Compound, Space group, Method, Effective mass of a hole (m*h) [m_0]
CsRbF2, Pnma, ML-r2SCAN, 6.1
BaSr3Si4O12, P4/mmm, ML-r2SCAN, 2.43
Si12H8SrN2O4Se, P-421m, ML-r2SCAN+rVV10, 1.78
B3H5Sr7Te5, P21, ML-r2SCAN+rVV10, 4.4
Li4CaN3H3, Imm2, ML-r2SCAN, 1.47
indium bismuth telluride (InBiTe3), P21/c, ML-r2SCAN+rVV10, 0.71
potassium zirconium tin selenide (K6ZrSn5Se12), P-1, ML-r2SCAN+rVV10, 2.12
Sr4GeBr4, C2/m, ML-r2SCAN+rVV10, 0.77
CsAg2BrF2, P21/m, ML-r2SCAN+rVV10, 2.77
barium tellurite (BaTeO3), P21/c, ML-r2SCAN, 5.1
lithium strontium tantalum nitride (Li3Sr2TaN4), P21/c, ML-r2SCAN, 3.02
lead fluoride (PbF3), Im-3, ML-r2SCAN, 1.24
titanium aluminum iridium oxide (TiAl20Ir3O38), P21, ML-r2SCAN, 10.9
BaCaMgSc6O12, Ccce, ML-r2SCAN, 2.78
sodium cesium chloride (NaCs3Cl6), P21/c, ML-r2SCAN+rVV10, 12.7
C10H10N4S, P-1, ML-r2SCAN+rVV10, 7.6
C10H16Al2Cl6P2, Cmc21, ML-r2SCAN+rVV10, 7.4
ZnGaNOF6, Pnma, ML-r2SCAN+rVV10, 11.1
Ca3LaAgPd2O8F2, Ama2, ML-r2SCAN, 2.13
SbH4NaZn3(V2O7)2·2H2O, C2/c, ML-r2SCAN+U, 16.0
Ba2SbS5, Cm, ML-r2SCAN+rVV10, 1.57
Sr3MgCu6S2O13, Pa-3, ML-r2SCAN+U, 13.1
potassium iron telluride (K5Fe8Te10), P1, ML-r2SCAN, 6.3
Cs3RbTe2, P-4m2, ML-r2SCAN+rVV10, 3.08